Every entry in this file is a machine-learned estimate of what the listed functional would return, not a calculated or measured result. Some random noise has been added.

The predicted minimum segregation energy (interface minus semiconductor interior, at the most favourable site) for an extra Ag atom between lattice sites at the plane of contact between amorphous Ga0.9Al0.1O1.5 and Si(001) (remark: an idealized interface; a learned potential made the glass), using ML-estimated r2SCAN, is -1.16 eV.
System: a single C interstitial located at the SiGe(001)/VP4 (relaxed from COD 1536132) boundary (remark: an idealized interface); functional: ML-estimated r2SCAN; segregation energy (energy change on moving the dopant from inside the semiconductor to its most stable interface site): -2.8 eV.
We report the ML-estimated r2SCAN segregation energy (negative when the best interface site is more stable than a site inside the semiconductor) for one Zn atom in an interstitial position at the buried interface of Pt2Ge (Fe2P type)-covered Si(111) (remark: an idealized interface) as -1.79 eV.
With exchange and correlation described by ML-estimated r2SCAN, the segregation energy (dopant energy at the best interface site minus that inside the semiconductor) for one Ga atom in place of a host Ge atom at the Zr5Ge3 (Mn5Si3 type)/Ge(111) interface (remark: an idealized interface) is -0.7 eV.
ML-estimated r2SCAN | an interstitial Cl atom where Ga (α-gallium) meets Si(001) (remark: an idealized interface) | segregation energy per dopant atom | -4.2 eV
The ML-estimated r2SCAN number for the bulk-to-interface transfer energy (dopant energy at the best interface site minus that in the semiconductor) of substitutional Sn on the Si site at the plane of contact between TiN (rock salt) and Si(110) (remark: an idealized interface) is -0.6 eV.
In the case of In substituting for Si at the interface between Zr5Ge3 (Mn5Si3 type) and SiGe(110) (remark: an idealized interface), the segregation energy (best interface site versus semiconductor bulk, negative values favour pile-up) from ML-estimated r2SCAN is -0.8 eV.
At the ML-estimated r2SCAN level, the segregation energy per atom (most stable interface position minus a position inside the semiconductor) for substitutional In on the Si site at the SiGe(110) face beneath a layer of TiCu2Al (relaxed from COD 1541231) (remark: an idealized interface) is -0.68 eV.
Estimated interfacial dopant segregation energy for the Sn_Si substitutional defect at the interface that SiGe(001) forms with Tm (remark: an idealized interface) (ML-estimated r2SCAN): about -0.22 eV.
Applied to one Ni atom in an interstitial position at the junction of Pb and SiGe(001) (remark: an idealized interface), ML-estimated r2SCAN gives the segregation energy as -0.7 eV.
In the ML-estimated r2SCAN description of Cd on Si(111) with interstitial N at the interface (remark: an idealized interface), the segregation energy is about -1.3 eV.
